Estimated by a model fitted to DFT

| formula | symmetry | case | theory | remark | result |
|---|---|---|---|---|---|
| HfO2 | Pca21 | P migration by the vacancy mechanism, polar orthorhombic, on Hf's site, paired with a vacancy of Hf, charge -3 | estimated r2SCAN | - | migration barrier 3.63 eV |
| monoclinic ZrO2 | P21/c | lanthanum on the zirconium site complexed with beryllium on the zirconium site | ML-HSE06 | shallow levels aren't counted | (−/0) charge transition level below the CBM 4.2 eV |
| diamond-cubic C | - | migration of the O_{C}–Vac_{C} pair, q = -1 | ML-r2SCAN | - | migration barrier 5.73 eV |
| InGaZnO4 | P2/m | phosphorus on the zinc site complexed with phosphorus on the gallium site, chemically ordered alloy | ML-predicted HSE06 | - | E_bind (P_{Ga}^{0} + P_{Zn}^{+} → (P_{Ga}-P_{Zn})^{+}, energy cost of separating the pair) 0.5 eV |
| fluorite CeO2 | - | silicon on the cerium site complexed with calcium on the cerium site | ML-HSE06 | - | E_bind (neutral defects, energy cost of separating the pair) 0.83 eV |
| beta-Ga2O3 | C2/m | niobium on the gallium site complexed with hafnium on the gallium site | ML-HSE06 | shallow levels aren't counted | (+/2+) charge transition level above the VBM 3.17 eV |
| alpha-quartz SiO2 | P3221 | Be on Si's site next to S on O's site | ML-estimated HSE06 | shallow levels aren't counted | (2+/3+) charge transition level below the CBM 7.13 eV |
| MgO | - | phosphorus on the oxygen site complexed with gallium on the magnesium site | surrogate HSE06 | - | E_bind (neutral defects, energy cost of separating the pair) 4.46 eV |